# Estimates from a network trained on simulations for known or invented materials

[ML-r2SCAN+rVV10 with HSE06 band edges] SnSe (100) (Pnma) grown on hexagonal MoSe₂ (0001): valence band step from MoSe₂ to SnSe = 0.6 eV
[ML-r2SCAN+rVV10 with HSE06 band edges] tetragonal HgCdTe₂ (100) [zincblende (110)] grown on trigonal Mg₃Sb₂ (0001): valence band step from Mg₃Sb₂ to HgCdTe₂ = -0.6 eV
[ML-r2SCAN+rVV10 with HSE06 band edges] tetragonal TaBO₄ (100) grown on hexagonal GaN (101̄0): valence band step from GaN to TaBO₄ = -2.1 eV
[ML-r2SCAN+rVV10 with HSE06 band edges] cubic SrTiO₃ (100) grown on cubic AlP (110): valence band step from AlP to SrTiO₃ = -2.2 eV